# Estimates from a network trained on simulations for materials that may not exist (not calculations)

ML-r2SCAN+rVV10 run on SnGe2O4 (C2/c), (11-1) surface, from the bulk band edges finished: VBM depth below vacuum = 5.49 eV
ML-r2SCAN run on Nb2Zn3Pt4 (C2/m) finished: Drude plasma frequency = 3.27 eV
ML-r2SCAN+rVV10 with HSE06 band edges run on monolayer SnS on Ir(111) (remark: this method failed a lab check) finished: Schottky barrier to the conduction band = 0.96 eV
ML-r2SCAN+rVV10 run on C9H7NO2 (P4mm) finished: predicted band gap = 2.81 eV
ML-r2SCAN+rVV10 run on melt-quenched amorphous Te65Ga21Se14 (remark: a learned potential made the glass) finished: per-atom formation energy = -0.16 eV/atom
ML-r2SCAN run on TiNiRuGa (F-43m), Ti and Ga on each other's sites, charge: 0 finished: energy required to interchange two atoms on nearby lattice sites = 0.51 eV
ML-HSE06 run on LiCuO (I4/mmm), Fe at the Li position (remark: further charges may be stable) finished: (1+/0) level relative to the valence band maximum = 1.58 eV
ML-r2SCAN+rVV10 run on hexagonal MoTe2(0001) with an orthorhombic RuB2(001) overlayer (remark: this method failed a lab check) finished: W_sep = 1.20 J/m2